# Surrogate-model predictions for possibly hypothetical materials

RaGaSiBr in P3m1; ML-r²SCAN; n-type DOS effective mass: 0.63 m0
SrBeHf2N4 in Cmcm, orthorhombic; ML-r²SCAN; n-type DOS effective mass: 0.55 m0
Na2TbTeO4(NO4) in Ibca, orthorhombic; ML-r²SCAN; n-type DOS effective mass: 1.54 m0
PbV(PO4)2 in C2/m, monoclinic; ML-r2SCAN+U; n-type DOS effective mass: 9.9 m0